Machine-learning estimates, not calculations

Pnnm Zr2Se(100) on R-3m KTbS2(0001) was studied in estimated r²SCAN+rVV10 (remark: this method failed a lab check: work of separation), where its work of separation per unit area equals 0.28 J/m². Within estimated r²SCAN+rVV10, hexagonal TiB2 (0001) with a rhombohedral Zr3O (0001) overlayer is found to have a work of separation per unit area of 6.79 J/m². Fd-3m ZrW2(100) on I4/mmm BaO2(001) was studied in estimated r²SCAN+rVV10 (remark: this method failed a lab check: work of separation), where its work of separation per unit area equals 5.24 J/m². hexagonal Ti (0001) with a hexagonal Mg (10-10) overlayer was studied in estimated r²SCAN+rVV10, where its work of separation per unit area equals 2.45 J/m². Pb (001) on Ta2O5 (111) was studied in estimated r²SCAN+rVV10 (remark: this method failed a lab check: a work of adhesion's change between two substrates), where its interface separation energy equals 0.4 J/m². Cm B4C(010) on P63/mmc BaAgP(10-10) was studied in estimated r²SCAN+rVV10, where its work of separation per unit area equals 1.62 J/m². Within estimated r²SCAN+rVV10, orthorhombic NaAlF4 (010) with a NaCl-type TbN (100) overlayer is found to have a work of separation per unit area of 0.69 J/m². I4/mmm In(101) on P63/mmc CuS(0001) was studied in estimated r²SCAN+rVV10, where its work of separation per unit area equals 1.12 J/m². rhombohedral Ti8C5 (01-15) with a monoclinic CoGe (001) overlayer was studied in estimated r²SCAN+rVV10, where its work of separation per unit area equals 3.61 J/m². orthorhombic SrCaGe (001) with an orthorhombic CrB (021) overlayer was studied in estimated r²SCAN+rVV10 (remark: this method failed a lab check: work of separation), where its work of separation per unit area equals 2.52 J/m². P63/mmc Cr2AlC(0001) on P4/nmm PbClF(001) was studied in estimated r²SCAN+rVV10 (remark: this method failed a lab check: work of separation), where its work of separation per unit area equals 1.01 J/m². Within estimated r²SCAN+rVV10, rhombohedral Ti5Al2C3 (0001) with a rutile-type IrO2 (110) overlayer is found to have a work of separation per unit area of 5.84 J/m². Ibam SiSe2(010) on P42/ncm AuI(001) was studied in estimated r²SCAN+rVV10, where its work of separation per unit area equals 0.21 J/m². face-centered cubic Rh (110) with a cubic ZrIr3 (110) overlayer was studied in estimated r²SCAN+rVV10, where its work of separation per unit area equals 6.32 J/m². Within estimated r²SCAN+rVV10, tetragonal Ba2CaWO6 (001) with a cubic InP (100) overlayer is found to have a work of separation per unit area of 1.3 J/m². Within estimated r²SCAN+rVV10, Fe2P-type Pd2Si (10-10) with a CaCu5-type ThIr5 (10-10) overlayer is found to have a work of separation per unit area of 3.83 J/m².